Output of a DFT surrogate for known or invented materials (not calculations):

ML-r2SCAN meta-GGA run on amorphous Ta52Zn26W22 oxide (remark: a learned potential made the glass) finished: ε(0) = 15.5